Rough figures, taken from calculations and perturbed at random.

For reference, the approximate r2SCAN+rVV10 work of separation (WoS) for a Cr(110) coating on ζ-Fe2N-structured V2C(110) is about 4.0 J/m².
If you need the work of interfacial separation for Nb(110) deposited on Co2MnSi(110), approximate r2SCAN+rVV10 gives 4.82 J/m².
As for PdS(001) deposited on Te2SO7(010), the work of interfacial separation with approximate r2SCAN+rVV10 comes out at about 0.5 J/m².
The approximate r2SCAN+rVV10 value of the work of interfacial separation for Ca2Sn(100) deposited on PbSe(100) is about 1.47 J/m².
The value we adopt for the approximate r2SCAN+rVV10 work of interfacial separation of SrSn2As2(0001) deposited on tetragonal GeO2(100) (remark: this method failed a lab check: work of separation) is about 0.1 J/m².
System: TiN(100) deposited on LaH2(111); functional: approximate r2SCAN+rVV10; work of interfacial separation: 0.85 J/m².
In this work, the work of separation (WoS) for a Cu(111) coating on TiO2(001) (anatase type) (remark: this method failed a lab check: a work of adhesion's change between two substrates) at the approximate r2SCAN+rVV10 level is 1.1 J/m².
The approximate r2SCAN+rVV10 value of the work of separation (WoS) for W(110) on ZrSiO4(100) (zircon structure) (remark: this method failed a lab check: a work of adhesion's change between two substrates) is about 1.12 J/m².
Approximate r2SCAN+rVV10 work of interfacial separation for TiAl3(101) deposited on ZnSnSb2(110) (remark: this method failed a lab check: work of separation): 1.81 J/m².
For an Au(001) coating on X1 oxyorthosilicate-structured La2SiO5(100) (remark: this method failed a lab check: a work of adhesion's change between two substrates), approximate r2SCAN+rVV10 gives the work of separation (WoS) as 0.9 J/m².
[approximate r2SCAN+rVV10] The work of interfacial separation for P4/nmm ZrSiSe(001) on P-3m1 TiTe2(0001) is about 0.26 J/m².
